# Surrogate-model predictions

[ML-HSE06 with spin-orbit coupling where it matters, over all directions] HgAtF [P-1]: electron effective mass = 0.210 electron masses
[ML-r2SCAN+rVV10 with HSE06 band edges] magnesium ditelluride [Pa-3], I_Te center, at the chemical potential limit most favorable to the defect (remark: further charges may be stable): formation energy with Fermi level in mid gap = 1.33 eV
[ML-r2SCAN with hybrid band edges] amorphous Sc0.7Zr0.3O1.65 on monolayer WSe2 (remark: a learned potential made the glass; this method failed a lab check): electron barrier = 1.75 eV
[ML-r2SCAN+rVV10] C14F20N2NaSe2Sb [Cc], single N ↔ Se site swap, charge: 0: energy to exchange two nearby atoms = 1.50 eV
[ML-r2SCAN+rVV10] Na2ZrI6 [P-31m]: hole mass = 1.20 m_e
[ML-r2SCAN+rVV10 with HSE06 band edges] P-31m SrSb2O6(11-20) deposited on P-3m1 SrMg2Bi2(10-11): valence offset (film less substrate) = -4.43 eV
[ML-HSE06 with spin-orbit coupling where it matters, averaged at 300 K, over all directions] Cs2Au2SeS [Amm2]: mean hole mass in HSE06 = 0.90 mₑ
[ML-r2SCAN+rVV10] glassy Ta–Ti–Ca–O (17 at.% Ta, 11.4 at.% Ti, 3.2 at.% Ca and 68.5 at.% O) (remark: a learned potential made the glass): formation energy = -3.16 eV/atom
[an ML model of a dielectric-dependent hybrid + spin-orbit coupling] BiLuO3/LaAlO3 heterojunction grown on SrTiO3(001) (remark: this method failed a lab check): hole barrier from the first layer into the second = 1.17 eV
[ML-r2SCAN] Tl4Mo5O17 [P-1]: electron effective mass = 8.7 electron masses
[ML-r2SCAN+rVV10] C22H30P4O6 [P-1]: estimated band gap = 3.90 eV
[ML-r2SCAN] Tl3Al5O12 [Ia-3d]: estimated band gap = 1.78 eV
[ML-r2SCAN+rVV10 with HSE06 band edges] Pnma CaTiO3(100) on C2/m MgV2O6(001): valence offset (film less substrate) = 0.03 eV
[ML-HSE06] Ca3HfO5 [P-1]: electronic permittivity = 3.44
[ML-r2SCAN with HSE06 band edges] LaRu2 on AlN(10-10) (remark: this method failed a lab check): electron barrier = 2.94 eV
[ML-r2SCAN with HSE06 band edges] Ga2GeSe [I-42d], B_Ge center (remark: further charges may be stable): transition level above valence band (0/-1) = 0.01 eV